Formula & Symmetry & Theory & ΔE_f [eV/atom] \\
\hline
La3Ru2Al3 & Fm-3m & ML-DFT (r2SCAN) & -0.44 \\
Ca10La7Ta6In3N18 & R3m & ML-r2SCAN+rVV10 & -1.40 \\
Li10LuN2Cl7 & Imm2 & ML-DFT (r2SCAN) & -1.72 \\
Mo11OsIn24 & P1 & ML-DFT (r2SCAN) & 0.08 \\
Ra2LaPaO6 & C2/m & ML-DFT (r2SCAN) & -3.52 \\
Ag2SrCeO4 & P2/m & ML-r2SCAN+rVV10 & -2.23 \\
NbNO3 & R-3c & ML-rev-vdW-DF2 & -1.77 \\
Nb3SeBr6Cl & P3m1 & ML-r2SCAN+rVV10 & -1.21 \\
Nb6RhAg & Pm-3 & ML-DFT-PBEsol & -0.07 \\
BGa8 & I4/mmm & ML-DFT (r2SCAN) & 0.21 \\
Sr3Pt2Ge4 & C2/m & ML-DFT (r2SCAN) & -0.85 \\
LiMgAlO3 & Imm2 & ML-DFT (r2SCAN) & -2.94 \\